Machine-learning estimates, not calculations

3C-carborundum, Zr hopping between interstitial positions, q=0 by ML-r²SCAN -> migration barrier 1.75 eV
wurtzite aluminium nitride, Cr hopping between interstitial positions, q=+2 by ML-r²SCAN -> migration barrier 2.36 eV
ZnTe (F-43m), Al migration by the interstitial mechanism, zinc-blende, charge +1 by ML-r²SCAN -> migration barrier 1 eV